Estimated by a model fitted to DFT

Q: What does ML-estimated HSE give for Br migration by the vacancy mechanism in HfSiO4 (I41/amd) (zircon-type, on O's site, paired with a vacancy of O, charge +3)?
A: The migration barrier is 3.22 eV.

Task: estimate the ML-predicted r²SCAN result for interstitial carbon diffusion in β-Ga$_2$O$_3$ (charge state +2).
Answer: migration barrier 1.33 eV

Q: What does surrogate r²SCAN give for Mg migration by the interstitial mechanism in ZnTe (F-43m) (zinc-blende, charge +2)?
A: The migration barrier is 0.75 eV.

Q: What does ML-estimated HSE give for interstitial antimony diffusion in garnet Y$_3$Al$_5$O$_{12}$ (charge state +3)?
A: The migration barrier is 1.48 eV.